ML estimates for known or invented materials (not calculations).

## CaMo6S8 (R-3)
ML-r²SCAN+rVV10 results
formation energy per atom: -1.02 eV/atom

## TaC(100)/single-layer Sb₂Te₃
ML-r²SCAN+rVV10 with HSE06 band edges results
remark: this method failed a lab check
n-type barrier height: -0.39 eV

## monoclinic GaNbS₄ (C2/m)
ML-r2SCAN results
electron effective mass: 0.42 mₑ

## tetragonal Sc₃Co₂Zn (P4/mmm)
ML-r2SCAN results
shear modulus μ: 60 GPa

## melt-quenched amorphous Ge₁₆Si₁₃S₇₁ (at.%)
ML-r²SCAN+D3 results
remark: a learned potential made the glass
ΔEf: -0.37 eV/atom

## YAlSe3 (Cc)
ML-r2SCAN results
bulk modulus B0: 31.6 GPa

## Ba3Sb2 (I-42d)
ML-r²SCAN+rVV10 results
estimated band gap: 0.92 eV

## monoclinic CsTlHI₂Br (P2₁)
ML-r²SCAN+rVV10 results
electron effective mass: 0.65 mₑ

## hexagonal ScNiAs (P6₃mc)
ML-r2SCAN results
Drude plasma frequency: 1.07 eV

## YRhWO6 (P-1)
ML-r2SCAN results
shear modulus μ: 71 GPa

## monoclinic Ni₂RhSe₄ (C2/m)
ML-r2SCAN results
estimated band gap: 0.00 eV

## melt-quenched amorphous (SiO₂)₀.₈₇(Y₂O₃)₀.₀₈₅(In₂O₃)₀.₀₄₅
ML-r²SCAN+rVV10 results
remark: a learned potential made the glass
energy of formation: -2.99 eV/atom

## orthorhombic Sr₃ZrO₅ (Pnma), Nb_Zr
ML-r²SCAN with HSE06 band edges results
remark: further charges may be stable
ε(0/+1) − Ev: 3.99 eV

## Ba2MnF7 (C2/c)
ML-HSE06 results
estimated band gap: 4.27 eV

## tetragonal Rb₂NbCl₆(211) (I4/mmm)
ML-r²SCAN+rVV10 results
γ_surf: 0.21 J/m²

## amorphous Ni60W21B12P7
ML-r2SCAN results
remark: a learned potential made the glass
energy of formation: -0.04 eV/atom